According to ML-GGA-PBEsol, a (013) slab of Ga3Mn7 (space group Immm) has a work function of 4.5 eV.
At the ML-r2SCAN meta-GGA level, the (10-1) surface of Ca3Fe6Sn8Pt2 (space group Pm) shows a work function of 3.8 eV.
At the ML-r2SCAN meta-GGA level, a (021) slab of Ru2LaCP (space group Cmcm) shows a work function of 3.0 eV.
According to ML-r2SCAN+rVV10, a (10-11) slab of Hf2La3 (space group P-3m1) has a work function of 3.1 eV.
According to ML-r2SCAN meta-GGA, the (013) surface of HfRh2 (space group Immm) has a work function of 4.4 eV.
At the ML-r2SCAN meta-GGA level, a (100) slab of Mo4OSi3 (space group I4/mcm) shows a work function of 4.3 eV.
According to ML-r2SCAN meta-GGA, the (105) surface of GdBe2 (space group I41/amd) has a work function of 3.1 eV.
According to ML-r2SCAN meta-GGA, a (20-21) slab of AlAuHf (space group P-6m2) has a work function of 4.2 eV.
According to ML-r2SCAN meta-GGA, a (331) slab of Pd2MgSc (space group Fm-3m) has a work function of 3.7 eV.
At the ML-r2SCAN meta-GGA level, a (001) slab of PdHfTi2 (space group P4/mmm) shows a work function of 4.1 eV.
At the ML-r2SCAN meta-GGA level, the (001) surface of Hf4Os3Zn (space group P4/mmm) shows a work function of 4.0 eV.
At the ML-r2SCAN meta-GGA level, a (010) slab of Al3AgSr2 (space group Cm) shows a work function of 3.3 eV.
According to ML-r2SCAN meta-GGA, a (11-20) slab of Mg6N (space group P-3m1) has a work function of 3.6 eV.
According to ML-r2SCAN meta-GGA, a (112) slab of InPtMg (space group Pnma) has a work function of 4.1 eV.
At the ML-r2SCAN meta-GGA level, a (10-12) slab of HfFe2SiO2 (space group P63/mmc) shows a work function of 4.1 eV.
At the ML-r2SCAN meta-GGA level, a (105) slab of Ag6Sr2P5 (space group I4/mmm) shows a work function of 4.1 eV.